ML-r2SCAN+rVV10 gives Cl3CuNa (P21/c) (at 300 K) a median mean free path of heat-carrying phonons of 8.1 nm.

ML-r2SCAN predicts that As3IrO9 (P-1) (at 300 K) has a median mean free path of heat-carrying phonons of 41 nm.

ML-r2SCAN predicts that MgTiRhAl (F-43m) (at 300 K) has a median mean free path of heat-carrying phonons of 38 nm.

ML-r2SCAN predicts that Lu2O10ReScSr2 (Pmmn) (at 300 K) has a median mean free path of heat-carrying phonons of 27.5 nm.

ML-r2SCAN+U gives NiO8Pt3Zn (R-3m) (at 300 K) a median mean free path of heat-carrying phonons of 125 nm.

ML-r2SCAN gives FeNa2Se4Sn (I-42m) (at 300 K) a median mean free path of heat-carrying phonons of 8.6 nm.

ML-r2SCAN predicts that CaMgSi (Pnma) (at 300 K) has a median mean free path of heat-carrying phonons of 25.0 nm.

ML-r2SCAN predicts that NbO(VO4) (Pna21) (at 300 K) has a median mean free path of heat-carrying phonons of 2.07 nm.